Machine-learning estimates, not calculations

Cu3VSe4 (100) on LiF (100) by ML-estimated r2SCAN+rVV10 -> interfacial work of separation 0.42 J/m²
TbMg (100) on Th (100) by ML-estimated r2SCAN+rVV10 -> interfacial work of separation 2.05 J/m²
TaNi2 (110) on Co2MnSi (110) by ML-estimated r2SCAN+rVV10 -> interfacial work of separation 4.48 J/m²
Hf3AlN (010) on SrPd2 (110) by ML-estimated r2SCAN+rVV10 -> interfacial work of separation 3.83 J/m²
P63/mmc Cr2AlC(0001) on Pm-3m TbZn(100) by ML-estimated r2SCAN+rVV10 -> interfacial work of separation 4.01 J/m²
BaZrO3 (100) on AlInP2 (001) [zincblende (100)] by ML-estimated r2SCAN+rVV10 -> interfacial work of separation 1.25 J/m²
P63/mmc AlTi4N3(0001) on Pm-3m ScRh3(110) by ML-estimated r2SCAN+rVV10 -> interfacial work of separation 5.22 J/m²
Mg2Si (110) on ZnO (10-10) by ML-estimated r2SCAN+rVV10 -> interfacial work of separation 1.52 J/m²
Sr (111)/KBr (110) interface by ML-estimated r2SCAN+rVV10 (remark: this method failed a lab check: a work of adhesion's change between two substrates) -> interfacial work of separation 0.34 J/m²
Pm-3m YB6(110) on Cmcm ZrGe2(021) by ML-estimated r2SCAN+rVV10 -> interfacial work of separation 2.1 J/m²
Sn (110) on Co2MnSn (110) by ML-estimated r2SCAN+rVV10 -> interfacial work of separation 2.15 J/m²
TeO2 (100) on Li2Te (111) by ML-estimated r2SCAN+rVV10 -> interfacial work of separation 1.12 J/m²
PtIn2 (111) on TiAl3 (001) by ML-estimated r2SCAN+rVV10 -> interfacial work of separation 2.27 J/m²
C2/m As2Te3(100) on R-3m LiRhO2(0001) by ML-estimated r2SCAN+rVV10 -> interfacial work of separation 0.31 J/m²
PtCoO2 (01-12) on YVO4 (100) by ML-estimated r2SCAN+rVV10 (remark: this method failed a lab check: work of separation) -> interfacial work of separation 1.18 J/m²
Re (0001) on cubic CdS (110) by ML-estimated r2SCAN+rVV10 (remark: this method failed a lab check: work of separation) -> interfacial work of separation 2.03 J/m²
I4/mmm In(101) on Im-3m K(111) by ML-estimated r2SCAN+rVV10 -> interfacial work of separation 0.71 J/m²
In (110) on CdAs2O6 (10-10) by ML-estimated r2SCAN+rVV10 (remark: this method failed a lab check: work of separation) -> interfacial work of separation 1.57 J/m²
tetragonal PbTiO3 (100) on Ag2ZnSiS4 (010) by ML-estimated r2SCAN+rVV10 -> interfacial work of separation 0.61 J/m²
RuSb2 (101) on Li3Sb (100) by ML-estimated r2SCAN+rVV10 -> interfacial work of separation 1.55 J/m²
PtTe (0001) on TaTe4 (100) by ML-estimated r2SCAN+rVV10 -> interfacial work of separation 0.38 J/m²
Ca2Pt3O8 (0001) on RbErO2 (0001) by ML-estimated r2SCAN+rVV10 -> interfacial work of separation 0.81 J/m²
Mg (0001) on Mo3Ge (110) by ML-estimated r2SCAN+rVV10 -> interfacial work of separation 2.69 J/m²
Pm-3m MgPd(111) on P-3m1 ZrS2(0001) by ML-estimated r2SCAN+rVV10 (remark: this method failed a lab check: work of separation) -> interfacial work of separation 1.3 J/m²
Be (0001)/ScB2 (10−11) interface by ML-estimated r2SCAN+rVV10 (remark: this method has passed no lab check, and failed one on pairs that react) -> interfacial work of separation 2.62 J/m²
Ag (100) on SrZnO2 (001) by ML-estimated r2SCAN+rVV10 (remark: this method failed a lab check: work of separation) -> interfacial work of separation 1.19 J/m²
TiB (001) on Cd (0001) by ML-estimated r2SCAN+rVV10 -> interfacial work of separation 2.11 J/m²
Bi2O2Se (101) on BaMg2P2 (0001) by ML-estimated r2SCAN+rVV10 -> interfacial work of separation 0.99 J/m²
cubic C (100) on BiOCl (001) by ML-estimated r2SCAN+rVV10 -> interfacial work of separation 0.44 J/m²
P42/mnm MoO2(100) on P6/mmm BaAg5(10-10) by ML-estimated r2SCAN+rVV10 -> interfacial work of separation 1.59 J/m²
I4/mmm La2BiO2(101) on Fm-3m Co2MnSn(110) by ML-estimated r2SCAN+rVV10 -> interfacial work of separation 1.71 J/m²
Ag3Sn (001) on BeSiN2 (100) by ML-estimated r2SCAN+rVV10 (remark: this method failed a lab check: work of separation) -> interfacial work of separation 1.72 J/m²